Neural-network predictions for materials that may not exist:

When Mn4Ag3Pt (P4/mmm) is calculated with ML-r2SCAN meta-GGA, the saturation magnetisation μ_0M_s is 0.00 T.